{"compound": "melt-quenched amorphous 61.1SnO₂-19.8Ga₂O₃-19.2HfO₂ (mol%)", "method": "ML-r²SCAN+rVV10", "remark": "a learned potential made the glass", "Young modulus [GPa]": 133}
{"compound": "melt-quenched amorphous Ge₁₂Te₂₁As₂₁Se₄₆", "method": "an ML model of a learned potential", "volumetric mass density [g/cm^3]": 4.49}
{"compound": "GdNiTeMoO8", "space_group": "Imma", "method": "ML-r2SCAN", "predicted band gap [eV]": 0.21}
{"compound": "tetragonal Na₈PdGa", "space_group": "P4/nmm", "method": "ML-r2SCAN", "predicted band gap [eV]": 0.00}
{"compound": "PdCoO₂(0001)/ZnSnO₃(112̄0) contact", "method": "ML-r²SCAN+rVV10 with HSE06 band edges", "remark": "this method failed a lab check", "Schottky barrier height for electrons [eV]": 0.48}
{"compound": "Cs2Ca3Cl8", "space_group": "C2/m", "method": "ML-r²SCAN+rVV10", "predicted band gap [eV]": 5.87}
{"compound": "Sn(100)/Ca-terminated CaZrO₃(010) stack", "method": "ML-r²SCAN+rVV10 with HSE06 band edges", "Schottky barrier height for electrons [eV]": 1.70}
{"compound": "monoclinic Gd₅Ru₂O₁₂", "space_group": "C2/m", "method": "ML-r2SCAN", "average linear thermal expansivity at room temperature [ppm/K]": 6.5}
{"compound": "In₀.₂₅Ga₀.₇₅As/Zn₀.₆₈₇₅Cd₀.₁₈₇₅Mg₀.₁₂₅S₀.₇₅Te₀.₂₅ interface on In₀.₂₅Al₀.₇₅As(001)", "method": "ML-HSE06 + SOC", "remark": "this method failed a lab check", "valence band lineup (first layer measured from the second layer) [eV]": 0.76}
{"compound": "melt-quenched amorphous Ge₃₂Ga₆S₂₇Te₃₅", "method": "an ML model of a learned potential", "volumetric mass density [g/cm^3]": 4.48}
{"compound": "monoclinic KTi₃S₆", "space_group": "P2₁/m", "method": "ML-r²SCAN+rVV10", "heat of formation [eV/atom]": -1.60}
{"compound": "Ge/Si0.5625Ge0.4375 on In0.1875Ga0.8125P(001)", "method": "ML-HSE06 + SOC", "remark": "this method failed a lab check", "conduction band lineup (second layer measured from the first layer) [eV]": -0.26}
{"compound": "Rb2LiCuSeS", "space_group": "Pmm2", "system": "N on S's site", "method": "ML-r²SCAN with HSE06 band edges", "remark": "further charges may be stable", "(0/-) defect level above the top of the valence band [eV]": 1.64}
{"compound": "SrCa5Ta3Zn2Pd3", "space_group": "Cmmm", "method": "ML-r2SCAN", "electrical resistivity at 300 K [μΩ-cm]": 51}
{"compound": "Hg-doped Cu at 450 K", "method": "ML-r2SCAN", "segregation free energy at grain boundaries (ΔF_seg) [eV]": -0.54}
{"compound": "melt-quenched amorphous B₆₄C₁₂N₁₇H₇ (mass density 2.137 g cm⁻³)", "method": "ML-r²SCAN+rVV10", "remark": "a learned potential made the glass", "formation energy per atom [eV/atom]": -0.14}